Properties predicted by machine learning for real and hypothetical materials (not simulated directly):

Sr2Pd2Pb3WS12 (space group P-4), at 300 K / ML-r2SCAN / lattice thermal conductivity κ_l in the absence of isotopic disorder 0.5 W/m-K
As2HoK3O8 (space group P2_1/m, no. 11), 300 K / ML-r2SCAN / lattice thermal conductivity κ_l in the absence of isotopic disorder 1.2 W/m-K
Cs4TlSbCl12 (space group I41/amd) / ML-r2SCAN+rVV10 / isotopically pure average lattice thermal conductivity at 300 K (r2SCAN, BTE) 0.4 W/m-K
AuEr2KS4 (space group Cmcm, no. 63), 300 K / ML-r2SCAN / lattice thermal conductivity κ_l in the absence of isotopic disorder 1.7 W/m-K
F30K3Mn5V2 (space group P-1, no. 2), 300 K / ML-r2SCAN+U / lattice thermal conductivity κ_l in the absence of isotopic disorder 0.8 W/m-K
CuS2Sc (space group P3m1, no. 156) / ML-r2SCAN / isotopically pure average lattice thermal conductivity at 300 K (r2SCAN, BTE) 5 W/m-K
CdIn4P4Te (space group P-1, no. 2) / ML-r2SCAN+rVV10 / isotopically pure average lattice thermal conductivity at 300 K (r2SCAN, BTE) 8 W/m-K
AsHgPSr2 (space group Cmc2_1, no. 36), temperature: 300 / ML-r2SCAN / isotopically pure average lattice thermal conductivity at 300 K (r2SCAN, BTE) 1.1 W/m-K
La7Sb7Se12Sr7Te24 (space group R3m, no. 160), 300 K / ML-r2SCAN+rVV10 / lattice thermal conductivity κ_l in the absence of isotopic disorder 0.5 W/m-K
CsHgLiSe2 (space group I-4m2, no. 119) / ML-r2SCAN+rVV10 / isotopically pure average lattice thermal conductivity at 300 K (r2SCAN, BTE) 0.7 W/m-K
CaHO3P (space group R-3, no. 148), 300 K / ML-r2SCAN / lattice thermal conductivity κ_l in the absence of isotopic disorder 2.6 W/m-K
BaCaTe2 (space group Fd-3m, no. 227), 300 K / ML-r2SCAN+rVV10 / lattice thermal conductivity κ_l in the absence of isotopic disorder 4 W/m-K
Dy2O2(SeO4) (space group C2/c), at 300 K / ML-r2SCAN / lattice thermal conductivity κ_l in the absence of isotopic disorder 4 W/m-K
MgO6Se2Tl2 (space group R-3m, no. 166), 300 K / ML-r2SCAN / lattice thermal conductivity κ_l in the absence of isotopic disorder 1.1 W/m-K
BeCu2O3 (space group P2_12_12, no. 18) / ML-r2SCAN+rVV10 / isotopically pure average lattice thermal conductivity at 300 K (r2SCAN, BTE) 14 W/m-K
P2Se6Zn (space group C2, no. 5), 300 K / ML-r2SCAN+rVV10 / lattice thermal conductivity κ_l in the absence of isotopic disorder 1.7 W/m-K
Ca3O8V2 (space group R-3m, no. 166), 300 K / ML-r2SCAN / lattice thermal conductivity κ_l in the absence of isotopic disorder 1.6 W/m-K
B2MoS4 (space group P-6m2, no. 187) / ML-r2SCAN+rVV10 / isotopically pure average lattice thermal conductivity at 300 K (r2SCAN, BTE) 122 W/m-K
La3NaS7Si (space group P6_3, no. 173), temperature: 300 / ML-r2SCAN / isotopically pure average lattice thermal conductivity at 300 K (r2SCAN, BTE) 2.4 W/m-K
MoN4SiSr (space group P6_3, no. 173), temperature: 300 / ML-r2SCAN / isotopically pure average lattice thermal conductivity at 300 K (r2SCAN, BTE) 1.7 W/m-K
Ba5La8Mn4O21 (space group I4/m, no. 87), 300 K / ML-r2SCAN+U / lattice thermal conductivity κ_l in the absence of isotopic disorder 1.6 W/m-K
Br3IrSe6 (space group R-3c, no. 167) / ML-r2SCAN+rVV10 / isotopically pure average lattice thermal conductivity at 300 K (r2SCAN, BTE) 1.2 W/m-K
O12Rb2SeW3 (space group P6_3, no. 173), 300 K / ML-r2SCAN / lattice thermal conductivity κ_l in the absence of isotopic disorder 1.2 W/m-K
MgAl2SiAs4 (space group Cmcm) / ML-r2SCAN / isotopically pure average lattice thermal conductivity at 300 K (r2SCAN, BTE) 12 W/m-K